Estimates for ideal, clean interfaces

| formula | theory | work of separation (WoS) [J m⁻²] |
|---|---|---|
| Fm-3m CoSi2(111) on Fm-3m Pb(111) | estimated r²SCAN+rVV10 | 1.8 |
| Fm-3m NdSe(100) on P42/mnm CrO2(110) | estimated r²SCAN+rVV10 | 3.1 |